At the ML-r2SCAN+rVV10 level, BL PCl₃ (remark: this method failed a lab check) shows a work of separation of 0.152 J/m^2.
At the ML-r2SCAN+rVV10 level, BL V₂PtSe₆ (remark: this method failed a lab check) shows a work of separation of 0.368 J/m^2.
According to ML-r2SCAN+rVV10, BL ThSe₃ (remark: this method failed a lab check) has a work of separation of 0.277 J/m^2.
At the ML-r2SCAN+rVV10 level, BL Zr₃Se₂ (remark: this method failed a lab check) shows a work of separation of 0.451 J/m^2.
According to ML-r2SCAN+rVV10, BL BiSe₂O₅(OH) (remark: this method failed a lab check) has a work of separation of 0.300 J/m^2.
According to ML-r2SCAN+rVV10, BL Zr₂AsTe₂ (remark: this method failed a lab check) has a work of separation of 0.359 J/m^2.
According to ML-r2SCAN+rVV10, bilayer Sc2CCl2 (remark: this method failed a lab check) has a work of separation of 0.219 J/m^2.
At the ML-r2SCAN+rVV10 level, BL AgCP₂H₃ (remark: this method failed a lab check) shows a work of separation of 0.297 J/m^2.
According to ML-r2SCAN+rVV10, BL VFe₂S₃ (remark: this method failed a lab check) has a work of separation of 0.334 J/m^2.
According to ML-r2SCAN+rVV10, BL VRhTe₄ (remark: this method failed a lab check) has a work of separation of 0.417 J/m^2.
At the ML-r2SCAN+rVV10 level, BL Mn₂BiTe₂ (remark: this method failed a lab check) shows a work of separation of 0.408 J/m^2.
At the ML-r2SCAN+rVV10 level, BL NbFeTe₃ (remark: this method failed a lab check) shows a work of separation of 0.336 J/m^2.
According to ML-r2SCAN+rVV10, bilayer SiSb (remark: this method failed a lab check) has a work of separation of 0.275 J/m^2.
According to ML-r2SCAN+rVV10, BL ThS₃ (remark: this method failed a lab check) has a work of separation of 0.279 J/m^2.
According to ML-r2SCAN+rVV10, bilayer In2Se5 (remark: this method failed a lab check) has a work of separation of 0.317 J/m^2.
According to ML-r2SCAN+rVV10, BL SnTe₂ (remark: this method failed a lab check) has a work of separation of 0.323 J/m^2.